{"compound": "amorphous SiO2/HfO2 with an oxide layer of 75% V and 25% In", "method": "ML-DFT-r2SCAN", "remark": "a learned potential made the glass; this method failed a lab check; the HfO2 is largely crystalline", "shift in threshold voltage [V]": -0.18}
{"compound": "amorphous SiO2/HfO2 with an oxide layer of 75% Al and 25% Na", "method": "ML-DFT-r2SCAN", "remark": "a learned potential made the glass; this method failed a lab check; the HfO2 is largely crystalline", "shift in threshold voltage [V]": -0.46}
{"compound": "stack with a mixed oxide of dysprosium (75%) and tantalum (25%) between amorphous SiO2 and amorphous HfO2", "method": "ML-DFT-r2SCAN", "remark": "a learned potential made the glass; this method failed a lab check; the HfO2 is largely crystalline", "shift in threshold voltage [V]": -0.27}
{"compound": "stack with a mixed oxide of promethium (75%) and niobium (25%) between amorphous SiO2 and amorphous HfO2", "method": "ML-DFT-r2SCAN", "remark": "a learned potential made the glass; this method failed a lab check; the HfO2 is largely crystalline", "shift in threshold voltage [V]": -0.40}